SrTe (100) deposited on TlI (010) / ML-r2SCAN+rVV10 (remark: this method failed a lab check) / work of separation 0.39 J/m²
BaSnO3 (100) deposited on GaAs (100) / ML-r2SCAN+rVV10 (remark: this method failed a lab check) / work of separation 1.55 J/m²
MgAu (110) deposited on PbTe (100) / ML-r2SCAN+rVV10 (remark: this method failed a lab check) / work of separation 0.81 J/m²
TeO3 (01-12) deposited on GaSb (110) / ML-r2SCAN+rVV10 (remark: this method failed a lab check) / work of separation 2.56 J/m²
Cmcm YGe(001) on P63/mmc BaAgP(0001) / ML-r2SCAN+rVV10 (remark: this method failed a lab check) / work of separation 0.84 J/m²
Pm-3m LaCd(111) on Fm-3m PtIn2(110) / ML-r2SCAN+rVV10 (remark: this method failed a lab check) / work of separation 2.23 J/m²
I4122 CdAs2(100) on Fm-3m MgO(100) / ML-r2SCAN+rVV10 (remark: this method failed a lab check) / work of separation 0.43 J/m²
TiRe (100) deposited on TaB2 (0001) / ML-r2SCAN+rVV10 (remark: this method failed a lab check) / work of separation 6.50 J/m²
SmRh (110) deposited on Ni2Si (001), fit 4 / ML-r2SCAN+rVV10 (remark: this method failed a lab check) / work of separation 3.36 J/m²
CaAg (001) deposited on HoAuSn (110), fit 2 / ML-r2SCAN+rVV10 (remark: this method failed a lab check) / work of separation 1.87 J/m²
R-3m YOF(0001) on I4/mmm Ca2ZnN2(001) / ML-r2SCAN+rVV10 (remark: this method failed a lab check) / work of separation 0.44 J/m²
Cu6Sn5 (100) deposited on AlSb (110) / ML-r2SCAN+rVV10 (remark: this method failed a lab check) / work of separation 1.11 J/m²
NiB (010) deposited on Sr4P2O (101) / ML-r2SCAN+rVV10 (remark: this method failed a lab check) / work of separation 1.41 J/m²
BaNb4O6 (001) deposited on V6Si5 (011) / ML-r2SCAN+rVV10 (remark: this method failed a lab check) / work of separation 1.91 J/m²
tetragonal BaTiO3 (100) deposited on Pt2Ge (11-21) / ML-r2SCAN+rVV10 (remark: this method failed a lab check) / work of separation 1.35 J/m²
AlSb (111)B deposited on Ge (100), fit 2 / ML-r2SCAN+rVV10 (remark: this method failed a lab check) / work of separation 1.39 J/m²
Fd-3m YNi2(110) on Im-3m W(110) / ML-r2SCAN+rVV10 (remark: this method failed a lab check) / work of separation 4.39 J/m²
Nb5Te4 (100) deposited on NiSb (0001) / ML-r2SCAN+rVV10 (remark: this method failed a lab check) / work of separation 1.37 J/m²
ScPt (111) deposited on TiB2 (0001) / ML-r2SCAN+rVV10 (remark: this method failed a lab check) / work of separation 4.44 J/m²
LiF (100) deposited on In2O3 (110) / ML-r2SCAN+rVV10 (remark: this method failed a lab check) / work of separation 0.76 J/m²
SrN2O6 (110) deposited on SiGe (110) / ML-r2SCAN+rVV10 (remark: this method failed a lab check) / work of separation 0.67 J/m²
P63/mmc InGaO3(11-20) on Fddd TiGe2(111) / ML-r2SCAN+rVV10 (remark: this method failed a lab check) / work of separation 1.36 J/m²
Fd-3m MgRh2O4(110) on Pna21 MgGeN2(010), fit 2 / ML-r2SCAN+rVV10 (remark: this method failed a lab check) / work of separation 2.43 J/m²
Fm-3m CaS(100) on Pnma Sr2Si(100) / ML-r2SCAN+rVV10 (remark: this method failed a lab check) / work of separation 0.59 J/m²